Calculated results with some random noise added

bixbyite In2O3, Mg-on-In substitution adjacent to Si occupying one In site by approximate HSE06 => neutral-state association energy 2.48 eV
α-quartz SiO2 [P3221], 1NN complex of P occupying one Si site with a single O interstitial by approximate HSE06 => thermodynamic +1/0 level above the valence band 2.45 eV